Ru6NiZn2 [Immm] by ML-r²SCAN → E<sub>form</sub> 0.07 eV/atom
RhPd<sub>5</sub>SnGa<sub>4</sub>In [Cmcm, orthorhombic] by ML-r²SCAN → E<sub>form</sub> -0.56 eV/atom